Surrogate-model predictions

rhombohedral LaAlO3 [R-3c], As_Al-Ti_La complex
functional: surrogate HSE06
remark: shallow levels aren't counted
0/-1 thermodynamic level below the CBM: 0.78 eV

Hf0.5Zr0.5O2 in hafnia's polar orthorhombic form, with Hf and Zr in alternate (001) planes, nearest-neighbour pair of Fe substituting for Zr and a single Ga atom replacing Zr
functional: ML-HSE06
remark: shallow levels aren't counted
transition level below conduction band (0/-1): 4.51 eV

wurtzite GaN, K on Ga's site next to interstitial F
functional: ML-HSE06
remark: shallow levels aren't counted
depth of the +1/0 level below the CBM: 2.51 eV

wurtzite AlN, nearest-neighbor pair of interstitial hydrogen and titanium in place of one aluminum atom
functional: estimated HSE06
remark: shallow levels aren't counted
charge transition level (+2/0) below the conduction band minimum: 3.3 eV